Estimates from a network trained on simulations for real and hypothetical materials (not simulated directly).

[ML-r2SCAN with hybrid band edges] InAs channel with an amorphous TaScO4 dielectric (remark: a learned potential made the glass; this method failed a lab check): conduction band discontinuity ΔEc (positive if higher in the insulator) = 3.02 eV
[ML-r2SCAN with hybrid band edges] amorphous Sr2Ta2O7 on Si (remark: a learned potential made the glass; this method failed a lab check): conduction band discontinuity ΔEc (positive if higher in the insulator) = 1.28 eV
[ML-r2SCAN with hybrid band edges] amorphous Ga0.8Zr0.2O1.6 on 4H-SiC (remark: a learned potential made the glass; this method failed a lab check): conduction band discontinuity ΔEc (positive if higher in the insulator) = -0.51 eV
[ML-r2SCAN with hybrid band edges] SiGe channel with an amorphous Hf0.7Ti0.3O2 dielectric (remark: a learned potential made the glass; this method failed a lab check): conduction band discontinuity ΔEc (positive if higher in the insulator) = 1.28 eV
[ML-r2SCAN with hybrid band edges] single-layer MoS2 channel with an amorphous Zn0.7Y0.3O0.7N0.3 dielectric (remark: a learned potential made the glass; this method failed a lab check): conduction band discontinuity ΔEc (positive if higher in the insulator) = 1.25 eV
[ML-r2SCAN with hybrid band edges] Ge channel with an amorphous Ti0.8P0.2S2.1 dielectric (remark: a learned potential made the glass; this method failed a lab check): conduction band discontinuity ΔEc (positive if higher in the insulator) = 1.26 eV
[ML-r2SCAN with hybrid band edges] single-layer MoTe2 channel with an amorphous Hf0.7Si0.3O2 dielectric (remark: a learned potential made the glass; this method failed a lab check): conduction band discontinuity ΔEc (positive if higher in the insulator) = 1.79 eV
[ML-r2SCAN with hybrid band edges] Si channel with an amorphous Al0.9Sr0.1O1.45 dielectric (remark: a learned potential made the glass; this method failed a lab check): conduction band discontinuity ΔEc (positive if higher in the insulator) = 1.57 eV
[ML-r2SCAN with hybrid band edges] Si3Ge channel with an amorphous Mg0.7Ge0.3O1.3 dielectric (remark: a learned potential made the glass; this method failed a lab check): conduction band discontinuity ΔEc (positive if higher in the insulator) = 1.24 eV
[ML-r2SCAN with hybrid band edges] amorphous Ti1O1.71I0.19 on GaN (remark: a learned potential made the glass; this method failed a lab check): conduction band discontinuity ΔEc (positive if higher in the insulator) = 0.52 eV
[ML-r2SCAN with hybrid band edges] amorphous Hf0.7P0.3O2.15 on GaN (remark: a learned potential made the glass; this method failed a lab check): conduction band discontinuity ΔEc (positive if higher in the insulator) = 2.79 eV
[ML-r2SCAN with hybrid band edges] GaAs channel with an amorphous Ca2Nd2O5 dielectric (remark: a learned potential made the glass; this method failed a lab check; 4f levels left out): conduction band discontinuity ΔEc (positive if higher in the insulator) = 1.59 eV
[ML-r2SCAN with hybrid band edges] GaN channel with an amorphous Be0.5Ho0.5O1.71N0.19 dielectric (remark: a learned potential made the glass; this method failed a lab check; 4f levels left out): conduction band discontinuity ΔEc (positive if higher in the insulator) = 1.82 eV
[ML-r2SCAN with hybrid band edges] Si channel with an amorphous Al0.8Ga0.2O1.5 dielectric (remark: a learned potential made the glass; this method failed a lab check): conduction band discontinuity ΔEc (positive if higher in the insulator) = 0.93 eV
[ML-r2SCAN with hybrid band edges] GaN channel with an amorphous Y0.9Sc0.1O1.5 dielectric (remark: a learned potential made the glass; this method failed a lab check): conduction band discontinuity ΔEc (positive if higher in the insulator) = 1.38 eV
[ML-r2SCAN with hybrid band edges] amorphous Y0.7Mg0.3O1.35 on monolayer MoS2 (remark: a learned potential made the glass; this method failed a lab check): conduction band discontinuity ΔEc (positive if higher in the insulator) = 3.41 eV